Source of all values: a machine-learned model estimating the named method's output, not calculations or measurements. Some random noise has been added.

As for indium on a host lattice site at an interface site in the osmium diboride/germanium(100) stack (remark: an idealized interface), the best-site segregation energy (interface minus semiconductor interior) with estimated DFT-r2SCAN comes out at about -0.7 eV.
Modelling the PtSn₂/silicon(100) interface with a substitutional selenium atom (remark: an idealized interface) with estimated DFT-r2SCAN, one finds that the best-site segregation energy is -2.2 eV.
For Be on Sr's site next to interstitial N in tetragonal SrTiO3 (I4/mcm), we find the estimated DFT-HSE06 binding energy (positive if they attract) (between neutral defects) to be about 0.95 eV.
Q: What is the estimated DFT-HSE06 incremental binding energy (separate cluster and interstitial minus the combined complex, all neutral) for an extra nickel atom between lattice sites bound to a vacancy decorated with one N on adjacent substitutional sites in Ge? A: about 2.9 eV.
For the (Fe_i + Zr_i) complex in diamond-cubic Ge (#227), the complex binding energy for neutral defects (> 0 is attractive) expected from estimated DFT-HSE06 is about 2.0 eV.
The estimated r²SCAN+rVV10 result for the relaxed adhesion energy (work per area to split the interface, minimized over which surface keeps the impurity) of titanium disilicide (001) (C54 type) covered first with 10.2 manganese atoms per square nanometre and then with sodium(110) (remark: this method has passed no lab check, and failed one on pairs that react) is 1.4 J/m^2.
According to estimated DFT-r2SCAN, the work of adhesion (energy per area to part the interface into relaxed surfaces, leaving the impurity where the energy is lower) for rhodium(111)/zabuyelite-structured lithium carbonate (001) with a sheet density of 6.1e14 nitrogen atoms per cm² between film and substrate (remark: not checked against measurements) equals 0.0 J/m^2.
Density functional theory with estimated DFT-HSE06 puts the binding energy of the complex (neutral pair from neutral constituents, isolated defects minus complex) for a boron–strontium defect pair (B_Al–Sr_Al) in alpha-aluminum oxide at 0.91 eV.
